At the ML-r²SCAN+rVV10 with HSE06 band edges level, the Pb3O4(100)/BaSnO3(110) interface, fit 2 shows a valence band discontinuity ΔEv (positive if higher in Pb3O4) of 1.20 eV.
At the ML-r²SCAN level, the a-SiO2/a-HfO2 interface with Mo–Ag oxide interlayer (cation ratio 75:25) (remark: a learned potential made the glass; this method failed a lab check; the HfO2 is largely crystalline) shows a Vth change of -0.510 V.